(10-10)-oriented CrFeRh surface [P63mc]; an ML model of the study of adsorption in HSE06+D4 (starting from r²SCAN's structures); S* adsorption energy ΔE_ads (hybrid DFT, HSE06+D4): -2.78 eV
(110)-oriented CdPdS2 surface [I-42d]; an ML model of the study of adsorption in HSE06+D4 (starting from r²SCAN's structures); F* adsorption energy ΔE_ads (hybrid DFT, HSE06+D4): 0.56 eV
Ti5InGa2 [I422], (332) surface; ML-RPBE; E_ads of CO (RPBE): -2.75 eV
(20-21)-oriented TiZnGa6Si surface [P-6m2]; an ML model of the study of adsorption in HSE06 (starting from r²SCAN's structures); HSE06 adsorption energy of F: -1.06 eV